Machine-learning estimates, not calculations

fcc Pd (100) on a cubic Ir3Ge7 (100) substrate | ML-r2SCAN+rVV10 | interfacial work of separation: 3.72 J/m^2
P63/mmc Ti2GaC(0001) on Pnma PdGe(011) | ML-r2SCAN+rVV10 | interfacial work of separation: 3.62 J/m^2
tetragonal TaMoN (001) on a hexagonal CrSb (10-10) substrate | ML-r2SCAN+rVV10 | interfacial work of separation: 0.85 J/m^2
tetragonal SnF4 (001) on a tetragonal ZnSnP2 (100) substrate | ML-r2SCAN+rVV10 | interfacial work of separation: 0.38 J/m^2
fcc Th (100) on a cubic Si (100) substrate | ML-r2SCAN+rVV10 (remark: this method failed a lab check: work of separation) | interfacial work of separation: 2.66 J/m^2
B2 HoMg (100) on a rhombohedral LaAlO3 (01-12) substrate | ML-r2SCAN+rVV10 (remark: this method failed a lab check: work of separation) | interfacial work of separation: 2.2 J/m^2
cubic NiAl (110) on a rhombohedral KHoS2 (0001) substrate | ML-r2SCAN+rVV10 (remark: this method failed a lab check: work of separation) | interfacial work of separation: 0.32 J/m^2
hexagonal LiPd (10-11) on a hexagonal Hf (10-11) substrate | ML-r2SCAN+rVV10 | interfacial work of separation: 3.06 J/m^2